# Estimates from a network trained on simulations (not calculations)

With ML-r2SCAN+rVV10, we obtain for HgGaSCl [I4/mmm] a mh* of 0.5 m0.

Calculations on Li3NdTi2Ta2O12 [Pn-3] with ML-HSE06 hybrid DFT (remark: 4f levels left out) yield a predicted bandgap energy of 4.1 eV.

With ML-r2SCAN meta-GGA, we obtain for PtAg6Au5 [Immm] a Drude plasma frequency of 7.0 eV.

With ML-DD-RSH-CAM, we obtain for the Zr_Fe defect in ZrFe15P64 [C2] (remark: further charges may be stable) a (+/0) charge transition level above the VBM of 0.7 eV.

Calculations on an Al4CO4(110)/BaTiF6(11-20) junction with ML-r2SCAN+rVV10 with HSE06 band edges yield an Ev(Al4CO4) - Ev(BaTiF6) of 4.1 eV.

Calculations on niobium zirconium oxide glass (Nb0.59Zr0.41O2.295) with ML-r2SCAN with HSE06's shift (remark: a learned potential made the glass; this method failed a lab check) yield a predicted Eg (Tauc) of 4.3 eV.

Calculations on MgCl2 [P4_2/mbc] with ML-r2SCAN+U+rVV10 and HSE06 yield a static k value of 5.5.

With ML-r2SCAN meta-GGA, we obtain for CsRbSm2S4 [Pmma] a r2SCAN-BTE orientationally averaged lattice thermal conductivity at 300 K in the isotopically pure limit of 2.3 W m⁻¹ K⁻¹.